Rough figures, taken from calculations and perturbed at random.

The value we adopt for the approximate r²SCAN interface segregation energy with respect to a bulk-like site in Si0.5Ge0.5 of Be in place of Ge or Si at the interface of Si0.5Ge0.5 on Si(111) (1.95×10¹⁴ per cm²) (remark: the alloy is an ordered stand-in) is 0.10 eV.
The predicted segregation energy from bulk Ge for an interfacial Ga_Ge or Ga_Si defect in the Ge/Si(001) heterostructure (areal density 1.69 × 10¹⁴ cm⁻²), using approximate r²SCAN, is about 0.2 eV.
The interface segregation energy with respect to a bulk-like site in Si0.75Ge0.25 for As in place of Ge or Si at the interface of Si0.75Ge0.25 on Si(001) (0.84×10¹⁴ per cm²) (remark: the alloy is an ordered stand-in), according to approximate r²SCAN, is about 0.1 eV.
The approximate HSE06 number for the interface segregation energy with respect to a bulk-like site in Si0.75Ge0.25 of an interfacial Mg_Ge or Mg_Si defect in the Si0.75Ge0.25/Si(001) heterostructure (areal density 1.69 × 10¹⁴ cm⁻²) (remark: the alloy is an ordered stand-in) is 0.0 eV.
For reference, the approximate HSE06 interface segregation energy with respect to a bulk-like site in AlN for the Zn-for-Al or Zn-for-Ga substitution at the heterointerface of AlN on (0001)-oriented GaN (areal density 2.85 × 10¹⁴ cm⁻²) is -0.1 eV.
For a system consisting of an interfacial B_Ge or B_Si defect in the Si0.75Ge0.25/Si(001) heterostructure (areal density 0.84 × 10¹⁴ cm⁻²) (remark: the alloy is an ordered stand-in), the approximate r²SCAN interface segregation energy with respect to a bulk-like site in Si0.75Ge0.25 is 0.06 eV.
According to approximate r²SCAN, the interface segregation energy with respect to a bulk-like site in Si0.75Ge0.25 for an interfacial Bi_Ge or Bi_Si defect in the Si0.75Ge0.25/Si(001) heterostructure (areal density 1.69 × 10¹⁴ cm⁻²) (remark: the alloy is an ordered stand-in) equals about 0.03 eV.
Within approximate r²SCAN, the segregation energy from bulk Ge for C_Ge at the GaAs/Ge(001) heterointerface (areal density 0.78 × 10¹⁴ cm⁻²) comes to about -0.35 eV.
We report the approximate r²SCAN interface segregation energy with respect to a bulk-like site in GaAs for Se in place of As at the interface of Al0.5Ga0.5As on GaAs(001) (1.56×10¹⁴ per cm²) as about -0.02 eV.
Our approximate HSE06 estimate of the segregation energy from bulk Si for Cu as an interstitial at the interface of Si0.75Ge0.25 on Si(001) (1.69×10¹⁴ per cm²) (remark: the alloy is an ordered stand-in) is -0.03 eV.
Our approximate r²SCAN estimate of the interface segregation energy with respect to a bulk-like site in In0.5Al0.5As for an interfacial Si impurity occupying the Al, Ga or In site in the In0.5Al0.5As-on-In0.5Ga0.5As(001) heterostructure (areal density 0.72 × 10¹⁴ cm⁻²) is -0.3 eV.
Approximate r²SCAN predicts the interface segregation energy with respect to a bulk-like site in In0.5Ga0.5P for the Mn-for-Ga or Mn-for-In substitution at the heterointerface of In0.5Ga0.5P on (001)-oriented GaAs (areal density 1.56 × 10¹⁴ cm⁻²) to be about 0.02 eV.
For bismuth occupying germanium or silicon sites at the interface of silicon grown on (001)-oriented Si0.75Ge0.25 (areal density 0.83 × 10¹⁴ cm⁻²) (remark: the alloy is an ordered stand-in), the segregation energy from bulk Si at the approximate r²SCAN level of theory is 0.0 eV.
Turning to an interstitial copper atom at the interface of Al0.5Ga0.5As grown on (001)-oriented GaAs (areal density 0.78 × 10¹⁴ cm⁻²), the approximate r²SCAN interface segregation energy with respect to a bulk-like site in GaAs amounts to -0.17 eV.
